At the ML-r2SCAN+rVV10 level, a (10-10)-oriented surface of CaNi2Si [P6_3/mmc] shows a work function of 3.83 eV. At the ML-DFT (r2SCAN) level, Cs2Rb6Ca4Mg3H22 [C2/c] shows a predicted VBM–CBM gap of 3.11 eV. According to ML-r2SCAN+rVV10 with HSE06 band edges, a Rh(001)/MgF2(101) (rutile structure) stack has a Φ_Bn of 3.67 eV. According to ML-r2SCAN+rVV10, CaH2Se2O8 [Aem2] has a bulk modulus of 38.2 GPa. At the ML-r2SCAN with hybrid band edges level, the interface between Si0.6Er0.4O1.8 and Ga2AsP (remark: a learned potential made the glass; this method failed a lab check; 4f levels left out) shows a conduction-edge offset (Si0.6Er0.4O1.8 relative to Ga2AsP) of 2.57 eV. According to ML-DFT (PBEsol), Ba3AcLa2Mn2Fe4O18 [R-3m] has a room-temperature resistivity of 58 μΩ cm. At the ML-DFT (r2SCAN) level, CsRbIn2S4 [C2/c] shows a formation energy from the elements of -1.16 eV per atom. At the ML-r2SCAN+rVV10 level, Y6SnSb2Se3 [C2/m] shows a predicted VBM–CBM gap of 0.00 eV. According to ML-r2SCAN+rVV10, C13H17FO3Te [P2_1] has an effective mass of holes of 7.6 mₑ. At the ML-DFT (r2SCAN) level, paired F-on-Hg and Hg-on-F antisites in PbHg2F6 [Iba2] (charge: 0) shows an energy required to interchange two atoms on nearby lattice sites of 1.86 eV. At the ML-r2SCAN with hybrid band edges level, amorphous Y0.8Ca0.2O1.4 on 4H-SiC (remark: a learned potential made the glass; this method failed a lab check) shows a conduction-edge offset (Y0.8Ca0.2O1.4 relative to 4H-SiC) of -0.23 eV. According to ML-hybrid DFT (HSE06), Li2CaTe2 [P-3m1] has an electronic part of the relative permittivity (ε_el) of 5.17.